- ω-Hf, dilute Ir solute: ML-DFT-r2SCAN solution enthalpy referenced to the pure solute element -0.5 eV